Within ML-DFT-r2SCAN, a neutral Vac_Ir center in Ca2MoIr3Ge4 (P-4m2) (iridium-rich environment) is found to have a defect formation enthalpy ΔHf of 1.16 eV.